Neural-network predictions (not simulated directly):

Within ML-r2SCAN+rVV10, amorphous Si-In-Y-O (cation ratio Si:In:Y = 68:22:10) (remark: a learned potential made the glass) is found to have a Young's modulus of 74 GPa.
amorphous SiN₀.₂₅ (ρ = 2.250 g/cm³) was studied in ML-r2SCAN+rVV10 (remark: a learned potential made the glass), where its Young's modulus equals 120 GPa.
amorphous Si₀.₁₉₃B₀.₂₄₆N₀.₅₆₁:H (43 at.% H, ρ = 1.552 g/cm³) was studied in ML-r2SCAN+rVV10 (remark: a learned potential made the glass), where its Young's modulus equals 45.4 GPa.
Within ML-r2SCAN+rVV10, amorphous Al-La-Y-Hf-O (cation ratio Al:La:Y:Hf = 51:23:22:4) (remark: a learned potential made the glass) is found to have a Young's modulus of 109 GPa.
Within ML-r2SCAN+rVV10, amorphous phosphorus-selenium-sulfur (10 at.% P, 72 at.% Se and 18 at.% S) (remark: a learned potential made the glass) is found to have a Young's modulus of 11.6 GPa.
Within ML-r2SCAN+rVV10, amorphous Li-doped SiO₂ (18 cation % Li) (remark: a learned potential made the glass) is found to have a Young's modulus of 67 GPa.
Within ML-r2SCAN+rVV10, amorphous indium-antimony-selenium (14 at.% In, 59 at.% Sb and 27 at.% Se) (remark: a learned potential made the glass) is found to have a Young's modulus of 32.4 GPa.
amorphous Ge-Si-Ti-Bi-O (cation ratio Ge:Si:Ti:Bi = 48:32:15:5) was studied in ML-r2SCAN+rVV10 (remark: a learned potential made the glass), where its Young's modulus equals 50.3 GPa.
amorphous lanthanum-germanium-selenium (11 at.% La, 31 at.% Ge and 58 at.% Se) was studied in ML-r2SCAN+rVV10 (remark: a learned potential made the glass), where its Young's modulus equals 24.7 GPa.
Within ML-r2SCAN+rVV10, amorphous Y65K22Si13 oxynitride with 29% N (remark: a learned potential made the glass) is found to have a Young's modulus of 83 GPa.
Within ML-r2SCAN+rVV10, amorphous As35Ge15S39Te11 (remark: a learned potential made the glass) is found to have a Young's modulus of 19.3 GPa.
amorphous Zr-Hf-Nb-Y-O (cation ratio Zr:Hf:Nb:Y = 41:25:18:16) was studied in ML-r2SCAN+rVV10 (remark: a learned potential made the glass), where its Young's modulus equals 128 GPa.
Within ML-r2SCAN+rVV10, amorphous Si₁₉.₄Al₁₂.₉Hf₈.₁O₂₉.₈N₂₉.₈ (remark: a learned potential made the glass) is found to have a Young's modulus of 168 GPa.
amorphous Ta66Bi15Ga14In5 oxide was studied in ML-r2SCAN+rVV10 (remark: a learned potential made the glass), where its Young's modulus equals 83 GPa.
Within ML-r2SCAN+rVV10, amorphous Hf₃₀.₅Ba₄.₁Al₂.₆O₅₀.₂N₁₂.₆ (remark: a learned potential made the glass) is found to have a Young's modulus of 131 GPa.
Within ML-r2SCAN+rVV10, amorphous Ti-Te-Bi-Hf-O (cation ratio Ti:Te:Bi:Hf = 50:33:8:9) (remark: a learned potential made the glass) is found to have a Young's modulus of 77 GPa.